ML-r²SCAN+U shifted to the HSE06 gap gives hexagonal strontium cobaltite a birefringence Δn at long wavelengths of 0.33.
ML-r²SCAN+rVV10 shifted to the HSE06 gap gives C13H14ClN3O3Pt in P-1 a birefringence Δn at long wavelengths of 0.38.
ML-r²SCAN shifted to the HSE06 gap predicts that BaSr$_2$ZnSi$_2$ in P2$_1$/m, No. 11 has a birefringence Δn at long wavelengths of 0.50.
ML-r²SCAN shifted to the HSE06 gap gives TlTaOS$_2$ in P4/mmm, No. 123 a birefringence Δn at long wavelengths of 0.72.
ML-r²SCAN+U shifted to the HSE06 gap predicts that Sr$_{16}$V$_{12}$O$_{39}$ in P1, No. 1 has a birefringence Δn at long wavelengths of 0.39.
ML-r²SCAN+rVV10 shifted to the HSE06 gap gives Cs3Ba2UTe6 in C2/m a birefringence Δn at long wavelengths of 0.090.
ML-r²SCAN shifted to the HSE06 gap predicts that Mg2PaNpO8 in Cmmm has a birefringence Δn at long wavelengths of 0.261.
ML-r²SCAN+rVV10 shifted to the HSE06 gap predicts that Te$_{22}$H$_{22}$N$_4$MnO$_4$ in P$\bar{1}$, No. 2 has a birefringence Δn at long wavelengths of 0.48.
ML-r²SCAN shifted to the HSE06 gap predicts that NaLu$_2$SbF$_{12}$ in P2$_1$/m, No. 11 has a birefringence Δn at long wavelengths of 0.0145.
ML-r²SCAN shifted to the HSE06 gap gives Ac2H2TeS in P-3m1 a birefringence Δn at long wavelengths of 0.0215.
ML-r²SCAN+rVV10 shifted to the HSE06 gap predicts that Ag$_2$ScGaTe$_4$ in I$\bar{4}$, No. 82 has a birefringence Δn at long wavelengths of 0.0256.
ML-r²SCAN+rVV10 shifted to the HSE06 gap predicts that C7H8N2O8 in P-1 has a birefringence Δn at long wavelengths of 0.34.